Learned estimates of DFT results for known or invented materials (not simulated directly)

Compound, Method, Free energy of segregation to grain boundaries [eV]
O dissolved in Ru at 900 K, ML-DFT (r2SCAN), -1.4
F dissolved in Al at 700 K, ML-DFT (r2SCAN), -0.7
Bi dissolved in Cu at 900 K, ML-DFT (r2SCAN), -1.0
O dissolved in Rh at 450 K, ML-DFT (r2SCAN), -1.2
V dissolved in Co at 550 K, ML-DFT (r2SCAN), -0.2
F in Ir at 600 K, ML-DFT (r2SCAN), -1.5
As dissolved in Mo at 500 K, ML-DFT (r2SCAN), -1.3
Cd in Pt at 800 K, ML-DFT (r2SCAN), -0.2